Surrogate-model predictions

crystal  method  remark  result
bcc W(111)/PdSb2(111)  ML-predicted r2SCAN+rVV10  -  work of separation per unit area 4.13 J m⁻²
I4/mmm VNi3(112) on P63/mmc MoS2(0001)  ML-predicted r2SCAN+rVV10  this method failed a lab check: work of separation  work of separation per unit area 1.43 J m⁻²
Fm-3m LaBi(100) on P41212 SiO2(100)  ML-predicted r2SCAN+rVV10  this method failed a lab check: work of separation  work of separation per unit area 1.8 J m⁻²
Zr2Ni(101)/AgLaOS(001)  ML-predicted r2SCAN+rVV10  this method failed a lab check: work of separation  work of separation per unit area 3 J m⁻²
Nb2C(100)/Ag3AsS4(010)  ML-predicted r2SCAN+rVV10  this method failed a lab check: work of separation  work of separation per unit area 3.01 J m⁻²
ScGe2(010)/NiF2(100)  ML-predicted r2SCAN+rVV10  this method failed a lab check: work of separation  work of separation per unit area 1.02 J m⁻²
CuPd(110) on TiO2(101) (anatase structure)  ML-predicted r2SCAN+rVV10  this method failed a lab check: a work of adhesion's change between two substrates  interface separation energy 0.95 J m⁻²
HfRu(100)/PbSe(111)  ML-predicted r2SCAN+rVV10  this method failed a lab check: work of separation  work of separation per unit area 2.6 J m⁻²
Pm-3m AuZn(100) on F-43m GaN(110)  ML-predicted r2SCAN+rVV10  this method failed a lab check: work of separation  work of separation per unit area 2.34 J m⁻²
Pnma PdGe(101) on C2/m Ni3Sn4(100)  ML-predicted r2SCAN+rVV10  -  work of separation per unit area 2.49 J m⁻²
Ta5Ge3(110)/FeNi3(100)  ML-predicted r2SCAN+rVV10  -  work of separation per unit area 5.1 J m⁻²
ScNi2(100)/Mo5Ge3(100)  ML-predicted r2SCAN+rVV10  -  work of separation per unit area 3.12 J m⁻²
Fddd Ag2SeO4(011) on I4/mmm Ba2ZrS4(001)  ML-predicted r2SCAN+rVV10  -  work of separation per unit area 0.95 J m⁻²
Li(111)/LaS(100)  ML-predicted r2SCAN+rVV10  -  work of separation per unit area 0.83 J m⁻²
CaAg(010)/Y2BiO2(101)  ML-predicted r2SCAN+rVV10  -  work of separation per unit area 1.4 J m⁻²
Fm-3m NdSe(100) on R-3m RbDyS2(0001)  ML-predicted r2SCAN+rVV10  this method failed a lab check: work of separation  work of separation per unit area 0.22 J m⁻²